Predictions of a model fitted to DFT for materials that may not exist (not calculations).

Crystal  Symmetry  Theory  Energy of the lowest non-ferromagnetic order relative to the ferromagnetic state [meV per magnetic atom]
Mg₆Al₃Ni₃MoPt₃  Pmmn  ML-r2SCAN  -3
Na₄VCr₂Ag₂O₆  P-3m1  ML-r2SCAN+U  -11
Ba₆Mn₂ZnSiC₂  I4/mmm  ML-r2SCAN  -63
Ni2FePd  Fm-3m  ML-r2SCAN  74
AlVO₃  R-3  ML-r2SCAN+U  -20
RbCu3Sc12Sn3Te12  P-62m  ML-r2SCAN  0
Ni₁₃Rh₂O₁₆  R-3m  ML-r2SCAN+U  -99
ZrIrP  F-43m  ML-r2SCAN  2
Ti₅Co₂RhC₅  Pmma  ML-PBEsol  -5
MnPbO₄  Cmmm  ML-r2SCAN+U  -10
La6Zn3CoCu17  P-4m2  ML-r2SCAN  -6
CuMnB₂  Pmc2₁  ML-r2SCAN  -17
BeCrO₄  Cmcm  ML-HSE06  -4
NpF₂  Immm  ML-r2SCAN  -3
ScCo₂Cu  Fmmm  ML-r2SCAN  17
MnZnO₃  Pnma  ML-r2SCAN+U  -1